Estimated by a model fitted to DFT

Crystal  Symmetry  System  Functional  Migration barrier [eV]
HfSiO₄  I4₁/amd, tetragonal  Feᵢ diffusion, zircon-type, charge state +2  ML-estimated r2SCAN meta-GGA  0.59
YF₃  Pnma, orthorhombic  Gaᵢ diffusion, orthorhombic, charge state +3  ML-predicted r2SCAN meta-GGA  1.58
AlN  P63mc  Sr migration by the vacancy mechanism, wurtzite, on Al's site, paired with a vacancy of Al, charge -4  surrogate r2SCAN meta-GGA  2.92
BeO  P6₃mc, hexagonal  Laᵢ diffusion, wurtzite, charge state +3  ML-predicted r2SCAN meta-GGA  2.43
LiTaO₃  R3c, rhombohedral  migration of the Se_O–V_O pair, rhombohedral, charge state +2  ML-r2SCAN meta-GGA  2.3
La₂O₃  P3̄m1, trigonal  Asᵢ diffusion, hexagonal, charge state +5  ML-predicted HSE06 hybrid DFT  1.87
MoS₂  P6₃/mmc, hexagonal  Hᵢ diffusion, bulk 2H, charge state -1  surrogate r2SCAN meta-GGA  0.71
InP  F4̄3m, cubic  Pdᵢ diffusion, zinc-blende, charge state +1  surrogate HSE06 hybrid DFT  0.55
Ge  Fd3̄m, cubic  Taᵢ diffusion, diamond-cubic, charge state 0  ML-estimated r2SCAN meta-GGA  1.78
TiO₂  I4₁/amd, tetragonal  Crᵢ diffusion, anatase, charge state +2  ML-HSE06 hybrid DFT  1.05
HfO₂  P2₁/c, monoclinic  Pdᵢ diffusion, monoclinic, charge state +2  ML-estimated HSE06 hybrid DFT  3.71
Ru  P6₃/mmc, hexagonal  migration of the P_Ru–V_Ru pair, hcp  estimated r2SCAN meta-GGA  1.75